Source of all values: a machine-learned model estimating the named method's output, not calculations or measurements. Some random noise has been added.

Surrogate HSE06 puts the complex binding energy (sum of the two neutral formation energies minus that of the neutral pair) for the Sc_B substitutional defect with vanadium on the B sublattice as its nearest neighbour in BN (P63/mmc) at about 1.34 eV.
In the surrogate HSE06 description of Au on a host lattice site as a nearest neighbour of the Bi_Ge substitutional defect in germanium, the association energy (energy released on pairing, with all species neutral) is 1.19 eV.
Within the surrogate HSE06 approximation, the binding energy for O at a site normally held by Ge with Bi occupying one Ge site as its nearest neighbour in germanium (remark: all defects neutral) takes the value 1.2 eV.
Entry for a substitutional N atom at the junction of amorphous TaYO4 and Si(001) (remark: an idealized interface; a learned potential made the glass): surrogate r2SCAN segregation energy (dopant energy at the best interface site minus that inside the semiconductor) = about -0.8 eV.
The value we adopt for the surrogate r2SCAN bulk-to-interface segregation energy of B on a host lattice site located at the Ge(111)/La boundary (remark: an idealized interface) is about -0.6 eV.
